* C10H8MgN6Se2 in P21/c: ML-r2SCAN + SOC linear-in-k valence-band spin-splitting parameter 0.0000 eV Å
* RbLiHg2Cl6 in R-3: ML-r2SCAN + SOC linear-in-k valence-band spin-splitting parameter 0.0000 eV Å
* Li2Ra2Pb7(P4O13)2(P2O7)2 in P-1: ML-r2SCAN + SOC linear-in-k valence-band spin-splitting parameter 0.0000 eV Å
* NPo2Br6 in Pm, no. 6: ML-r2SCAN + SOC linear-in-k valence-band spin-splitting parameter 0.3666 eV Å
* C8H14ClNO in P2_1, no. 4: ML-r2SCAN + SOC linear-in-k valence-band spin-splitting parameter 0.0620 eV Å
* Cs2AuAs in Cmcm: ML-r2SCAN + SOC linear-in-k valence-band spin-splitting parameter 0.0000 eV Å
* C10H8RaN6Ca2 in P2_1/c, no. 14: ML-r2SCAN + SOC linear-in-k valence-band spin-splitting parameter 0.0000 eV Å
* Hf6H14C7Cl2O2 in P-1, no. 2: ML-r2SCAN + SOC linear-in-k valence-band spin-splitting parameter 0.0000 eV Å
* K6Rb3Al2Ga4Sb9 in Cmcm, no. 63: ML-r2SCAN + SOC linear-in-k valence-band spin-splitting parameter 0.0000 eV Å
* BeAuO2I in Cmcm: ML-r2SCAN + SOC linear-in-k valence-band spin-splitting parameter 0.0000 eV Å
* C20H18Ti4O12Se2 in P-1, no. 2: ML-r2SCAN + SOC linear-in-k valence-band spin-splitting parameter 0.0000 eV Å
* CsLiZn2Cl6 in C2/c, no. 15: ML-r2SCAN + SOC linear-in-k valence-band spin-splitting parameter 0.0000 eV Å
* BaAg2SiO4 in I222, no. 23: ML-r2SCAN + SOC linear-in-k valence-band spin-splitting parameter 0.0678 eV Å
* K2SnF6 in P2_1/c, no. 14: ML-r2SCAN + SOC linear-in-k valence-band spin-splitting parameter 0.0000 eV Å
* K2RaO2 in P-3m1, no. 164: ML-r2SCAN + SOC linear-in-k valence-band spin-splitting parameter 0.0000 eV Å
* Li3Sb2Br9 in P2_1/c, no. 14: ML-r2SCAN + SOC linear-in-k valence-band spin-splitting parameter 0.0000 eV Å
* CuAsO4 in C2/c: ML-r2SCAN + SOC linear-in-k valence-band spin-splitting parameter 0.0000 eV Å
* RaZrF6 in R-3, no. 148: ML-r2SCAN + SOC linear-in-k valence-band spin-splitting parameter 0.0000 eV Å
* K2NaScSb2 in Ibam, no. 72: ML-r2SCAN + SOC linear-in-k valence-band spin-splitting parameter 0.0000 eV Å
* CsCdScO3 in Cmcm, no. 63: ML-r2SCAN + SOC linear-in-k valence-band spin-splitting parameter 0.0000 eV Å
* Li2SrCeF8 in I-4, no. 82: ML-r2SCAN + SOC linear-in-k valence-band spin-splitting parameter 0.1013 eV Å
* Li3Cd3As2PO12 in P-1, no. 2: ML-r2SCAN + SOC linear-in-k valence-band spin-splitting parameter 0.0000 eV Å
* Sc2Zn3SO9 in P2_1/m, no. 11: ML-r2SCAN + SOC linear-in-k valence-band spin-splitting parameter 0.0000 eV Å
* GaOF in P2_1/c, no. 14: ML-r2SCAN + SOC linear-in-k valence-band spin-splitting parameter 0.0000 eV Å
* RbMgSbTe3 in P2_1/m, no. 11: ML-r2SCAN + SOC linear-in-k valence-band spin-splitting parameter 0.0000 eV Å
* Sr3C4Te in C2/m, no. 12: ML-r2SCAN + SOC linear-in-k valence-band spin-splitting parameter 0.0000 eV Å
* K5TlBi2Te6Au2 in Pc, no. 7: ML-r2SCAN + SOC linear-in-k valence-band spin-splitting parameter 0.5132 eV Å
* RbMg6(P3O10)(P2O7)2 in P2_1/m, no. 11: ML-r2SCAN + SOC linear-in-k valence-band spin-splitting parameter 0.0000 eV Å
* La12Pb5Se22S in P1, no. 1: ML-r2SCAN + SOC linear-in-k valence-band spin-splitting parameter 0.1632 eV Å
* P12H10O4SnS2 in C2/c: ML-r2SCAN + SOC linear-in-k valence-band spin-splitting parameter 0.0000 eV Å
* Zn2OSe in I-42d, no. 122: ML-r2SCAN + SOC linear-in-k valence-band spin-splitting parameter 0.0910 eV Å
* Sn4SCl6 in Cm, no. 8: ML-r2SCAN + SOC linear-in-k valence-band spin-splitting parameter 0.1202 eV Å